Predictions of a model fitted to DFT for real and hypothetical materials (not calculations):

ML-r2SCAN meta-GGA gives a film of V3Sn on 4H-SiC(000-1) an interface energy of 1.5 J/m².